Surrogate-model predictions

crystal	space group	system	functional	remark	result
wurtzite AlN	-	one As atom in place of a host N atom in the first coordination shell of Li on the Al sublattice	surrogate HSE06	shallow levels aren't counted	0/-1 ionization level above the VBM 2.23 eV
silicon	-	Pt substituting for Si next to substitutional Ag on the Si site	surrogate HSE06	shallow levels aren't counted	energy of the 0/-1 transition above the valence band top 0.62 eV
bulk 2H-WSe2	-	interstitial copper beside beryllium in place of one tungsten atom	ML-predicted HSE06	shallow levels aren't counted	ε(0/-1) above the valence band maximum 0.21 eV
HfZrO4	Pc	one N atom in place of a host O atom adjacent to Li at an interstitial site, an ordered alloy	estimated HSE06	shallow levels aren't counted	transition level for +2/0 relative to the VBM 1.73 eV
rutile TiO2	-	Mg_Ti substitutional defect and a single C atom replacing O on neighbouring sites	ML-estimated HSE06	shallow levels aren't counted	-3/-4 thermodynamic level (from VBM) 2.86 eV
monoclinic ZrO2	-	Re on Zr's site next to Te on O's site	ML-estimated HSE06	shallow levels aren't counted	ε(+3/+2) − E_V 2.24 eV
cubic GaP	-	Re on Ga's site next to Se on P's site	surrogate HSE06	shallow levels aren't counted	E(+1/0) − E_VBM 1.41 eV
alpha-Al2O3	-	nearest-neighbour pair of substitutional Ca on the Al site and Se at a site normally held by O	surrogate HSE06	shallow levels aren't counted	location of ε(+1/0) above the valence band edge 2.04 eV
CuAu-I ordered InGaAs2	P-4m2	complex of Li substituting for In and a single Ga vacancy at nearest-neighbour separation, an ordered alloy	estimated HSE06	shallow levels aren't counted	(-1/-2) level measured from the valence band maximum 0.5 eV
C-type yttrium oxide	-	interstitial lithium neighboring interstitial vanadium	ML-estimated DFT-HSE06	shallow levels aren't counted	acceptor ionization energy (1-/0) 5.38 eV
hexagonal GeO2	-	substitutional Mg on the Ge site directly beside substitutional S on the O site	ML-estimated HSE06	shallow levels aren't counted	energy of the -1/-2 transition above the valence band top 3.81 eV
α-quartz SiO2	P3221	S occupying one O site immediately neighbouring Se occupying one O site	ML-predicted HSE06	shallow levels aren't counted	ε(+1/0) above the valence band maximum 2.16 eV